Q: What does ML-r²SCAN give for Ba7Zn7FeS16 [Fmm2]?
A: The electronic permittivity is 6.01.

Task: estimate the ML-HSE06 with spin–orbit coupling result for the Hg0.1875Zn0.3125Cd0.5S–GaAs heterointerface on a (110) GaAs substrate (remark: this method failed a lab check).
Answer: hole barrier from the first layer into the second -1.24 eV

Q: What does ML-r²SCAN give for the Sr3SnO4 (110) surface [P4/mmm]?
A: The ionization potential is 3.19 eV.

Q: What does ML-r²SCAN give for Rb4HfO4 [P21/c]?
A: The electronic permittivity is 2.74.

Task: estimate the ML-r²SCAN result for Hf2MoIr [Pmn21].
Answer: shear modulus 80 GPa

Q: What does ML-r²SCAN give for the ZrV2O7 (100) surface [Pa-3]?
A: The ionization potential is 8.77 eV.

Task: estimate the ML-r²SCAN result for Mg/Y site exchange in YMg2 [P63/mmc] (charge: 0).
Answer: energy to exchange two nearby atoms 0.81 eV

Q: What does ML-r2SCAN+rVV10 give for K2NaAsCl6 [I4/m]?
A: The mean electron mass is 0.97 electron masses.